# ML estimates for real and hypothetical materials (not first-principles results)

- InS (R3̄m): ML-r2SCAN and r2SCAN+rVV10 ε(0) 9.3
- Nd₂SrO₄ (Pnma): ML-r2SCAN ε(0) 25.3
- Au₄SnHfO₁₀ (C2): ML-r2SCAN and HSE06 ε(0) 10.0
- Cr₂Rb₄O₅ (C2/c): ML-r2SCAN+U and HSE06 ε(0) 8.5
- LaGaZrO5 (C2/c): ML-r2SCAN ε(0) 25.3
- Sc₂Sr₂O₅ (Ima2): ML-r2SCAN ε(0) 16.5
- Ba₃CuTeMoO₁₀ (P2₁): ML-r2SCAN+U+rVV10, with HSE06's ε∞ ε(0) 18.2
- MoGaCuO₅ (P1̄): ML-r2SCAN+U and HSE06 ε(0) 15.8
- Sn₄Cd₁₂Sr₇Ge₉N₃₀ (C2/c): ML-r2SCAN ε(0) 19.2
- AlWO4 (Cmmm): ML-PBEsol+U ε(0) 27.0
- Ca₃MgO₄ (Cm): ML-B3LYP ε(0) 8.6
- Sb₃PS₆ (Pmc2₁): ML-r2SCAN and r2SCAN+rVV10 ε(0) 51.4